Surrogate-model predictions for possibly hypothetical materials:

Calculations on CaTi$_{2}$Pd$_{2}$ (C2/m) with ML-DFT (r2SCAN) yield a bulk modulus of 85 GPa.

Calculations on Al$_{2}$ON (P$\bar{4}$m2) with ML-DFT (r2SCAN) yield a bulk modulus of 165 GPa.

Calculations on Na$_{2}$Tl$_{4}$GeTe$_{2}$O$_{13}$ (Pm) with ML-r²SCAN+rVV10 yield a bulk modulus of 91 GPa.

Calculations on K$_{5}$Na$_{6}$CuSb$_{3}$P (R$\bar{3}$m) with ML-r²SCAN+rVV10 yield a bulk modulus of 19.9 GPa.

Calculations on Sc$_{16}$Ge$_{11}$Se (P$\bar{4}$) with ML-DFT (PBEsol) yield a bulk modulus of 88 GPa.

Calculations on TbTiO$_{3}$F (P2$_{1}$/c) with ML-DFT (r2SCAN) yield a bulk modulus of 150 GPa.

Calculations on BaLaMnNbO$_{6}$ (P1) with ML-r²SCAN+U yield a bulk modulus of 140 GPa.

Calculations on MnPd$_{3}$Cu$_{4}$ (Im$\bar{3}$m) with ML-DFT (r2SCAN) yield a bulk modulus of 163 GPa.